formula  theory  remark  work per unit area to separate the interface into two free surfaces [J m-2]
orthorhombic AuSn4(010)/cubic YSb(100) stack  ML-r2SCAN+rVV10  this method failed a lab check  0.8
cubic Ti2C(111)/cubic MgF2(111) stack  ML-r2SCAN+rVV10  this method failed a lab check  1.3
P4mm PbTiO3(100) on P-4m2 InGaSb2(112) [zincblende (110)]  ML-r2SCAN+rVV10  this method failed a lab check  0.5
hexagonal Ti(0001)/cubic BaSe(100) stack  ML-r2SCAN+rVV10  this method failed a lab check  1.2
hexagonal AuSn(10-11)/monoclinic MoO2(010) stack  ML-r2SCAN+rVV10  this method failed a lab check  0.9
tetragonal PrSF(001)/rock-salt MgO(100) stack  ML-r2SCAN+rVV10  this method failed a lab check  0.4
hexagonal TiB2(0001)/orthorhombic MoO3(100) stack  ML-r2SCAN+rVV10  this method failed a lab check  4.3
hexagonal Zn(0001)/trigonal CuScS2(11-20) stack  ML-r2SCAN+rVV10  this method failed a lab check  0.7
cubic GaSb(110)/orthorhombic ScAlO3(110) stack  ML-r2SCAN+rVV10  this method failed a lab check  0.6
tetragonal FePt(001)/cubic SrN2O6(111) stack  ML-r2SCAN+rVV10  this method failed a lab check  2.2
Fm-3m BaF2(111) on Im-3m W(110)  ML-r2SCAN+rVV10  this method failed a lab check  0.9
P63/mmc BN(0001) on I4/mmm BaO2(001)  ML-r2SCAN+rVV10  this method failed a lab check  0.4
cubic GeTe(100)/fluorite CaF2(111) stack  ML-r2SCAN+rVV10  this method failed a lab check  0.3
Fm-3m Pt(100) on Pnma Ca2Ge(001)  ML-r2SCAN+rVV10  this method failed a lab check  3.5
cubic RhSi(110)/cubic NaF(100) stack, lattice match 2  ML-r2SCAN+rVV10  this method failed a lab check  0.4
tetragonal Si3Ge(112) [diamond structure (110)]/cubic SrSe(100) stack  ML-r2SCAN+rVV10  this method failed a lab check  0.6
P-3m1 La2O2S(0001) on C2/c BiVO4(010)  ML-r2SCAN+rVV10  this method failed a lab check  1.1
cubic NbC(100)/rhombohedral Ti2O3(01-12) stack  ML-r2SCAN+rVV10  this method failed a lab check  2.0
orthorhombic BiInO3(110)/rock-salt MgO(100) stack  ML-r2SCAN+rVV10  this method failed a lab check  0.7
rhombohedral BiFeO3(11-20)/hexagonal SrAgP(0001) stack  ML-r2SCAN+rVV10  this method failed a lab check  1.5
hexagonal Co(10-10)/cubic PbTe(100) stack  ML-r2SCAN+rVV10  this method failed a lab check  1.7
cubic CoAl(110)/cubic AgBr(111) stack  ML-r2SCAN+rVV10  this method failed a lab check  1.4
P63/mmc BaNiO3(10-10) on I-42m Ag2BaGeS4(110)  ML-r2SCAN+rVV10  this method failed a lab check  0.7
hexagonal WN(10-10)/TiO2(100) (P4_2/mnm) stack  ML-r2SCAN+rVV10  this method failed a lab check  1.2